ML estimates for materials that may not exist (not first-principles results).

- Ba3P4Sb2 in P21: ML-GW (G0W0 from r2SCAN) estimated E_gap 1.24 eV
- AgK2S4Ta in C2/m: ML-G0W0 with spin-orbit coupling estimated E_gap 3.66 eV
- Cu2Rh in C2/m: ML-HSE06 hybrid DFT estimated E_gap 0.00 eV
- BaLaScTe4 in Cm: ML-HSE06 hybrid DFT estimated E_gap 1.20 eV
- AgB4Se7 in Pmn21: ML-HSE06 hybrid DFT estimated E_gap 0.00 eV
- BiInO6Sr2 in Fm-3m: ML-HSE06 hybrid DFT estimated E_gap 1.53 eV
- ordered Sn0.5Ge0.5S2 in Pbcn: ML-HSE06 hybrid DFT estimated E_gap 2.02 eV
- Ni5PtTe12 in C2/m: ML-HSE06 hybrid DFT estimated E_gap 0.00 eV
- ordered Cs3LaI3.6Br2.4 in P1: ML-HSE06 hybrid DFT estimated E_gap 4.16 eV
- F2O9S3Si6 in P-1: ML-HSE06 hybrid DFT estimated E_gap 4.38 eV
- KLiO3Zr in Cmcm: ML-HSE06 hybrid DFT estimated E_gap 5.61 eV
- Cl2Ga4O4S in I4/mmm: ML-HSE06 hybrid DFT estimated E_gap 3.50 eV